At the ML-r2SCAN+U level, the (100) surface of Co2P5O16 (space group P2/c) (from the bulk band edges) shows an ionisation energy of 8.61 eV.
At the ML-r2SCAN meta-GGA level, the monoclinic Ca₃Al₂Sb₄ (1 1 0) surface (space group No. 15) (from the bulk band edges) shows an ionisation energy of 3.69 eV.
At the ML-HSE06 hybrid DFT level, the rhombohedral GaRh(BO₃)₂ (213̄4) surface (space group No. 148) (from the bulk band edges) shows an ionisation energy of 8.17 eV.
At the ML-HSE06 hybrid DFT level, the rhombohedral K₃Bi₂InS₆ (0001) surface (space group No. 166) (from the bulk band edges) shows an ionisation energy of 2.65 eV.
At the ML-r2SCAN meta-GGA level, the rhombohedral CdAl₄P₄Se (011̄8) surface (space group No. 160) (from the bulk band edges) shows an ionisation energy of 5.76 eV.
According to ML-r2SCAN+U, the (1 1 0) face of monoclinic Mn₂O(ScO₃) (space group No. 14) (from the bulk band edges) has an ionisation energy of 4.69 eV.
At the ML-r2SCAN meta-GGA level, the cubic NaYRuH₆ (1 0 0) surface (space group No. 216) (from the bulk band edges) shows an ionisation energy of 4.94 eV.
At the ML-r2SCAN meta-GGA level, the orthorhombic LiAlSiO₄ (1 0 1) surface (space group No. 62) (from the bulk band edges) shows an ionisation energy of 7.07 eV.